Output of a DFT surrogate (not simulated directly)

formula  symmetry  system  functional  remark  result
ZrSc2Co3  R-3m  (0001) surface  ML-r2SCAN meta-GGA  -  work function 3.01 eV
single-layer ZrS$_2$ in contact with As (01$\bar{1}$2)  -  -  ML-r2SCAN+rVV10  -  unrelaxed work of separation 0.36 J/m²
InTaO$_4$ (010)/Zn (0001) interface  -  -  ML-r2SCAN+rVV10  this method failed a lab check  work of separation 0.79 J/m²
amorphous germanium-antimony-tellurium-selenium (21 at.% Ge, 4 at.% Sb, 18 at.% Te and 57 at.% Se)  -  -  ML-r2SCAN+rVV10  a learned potential made the glass  formation energy -0.11 eV/atom
Sr$_2$V$_8$Cr$_2$O$_{21}$  Pnma, no. 62  T = 300 K  ML-r2SCAN+U  -  isotopically pure lattice thermal conductivity 3.02 W/(m K)
Y2Mo4O15  P4bm  -  ML-r2SCAN+U  -  predicted band gap 3.60 eV
Te in Cu at 750 K  -  -  ML-r2SCAN meta-GGA  -  free energy of segregation to grain boundaries -0.92 eV
Sr2LaMoO6  P21/m  -  ML-r2SCAN+U  -  energy of formation -3.01 eV per atom